# Properties predicted by machine learning for materials that may not exist (not first-principles results)

Task: estimate the ML-HSE06 on a learned potential's paths result for F interstitial migration in Ca3LaGe2N4F5 (P-1, #2) (ion charge: -1, path: the easiest).
Answer: migration barrier 0.49 eV

Q: What does ML-r²SCAN give for the iron–gallium anti-site defect pair in antiperovskite GaFe3C (charge: 0)?
A: The defect formation energy E_form of a closely spaced antisite pair is 2.15 eV.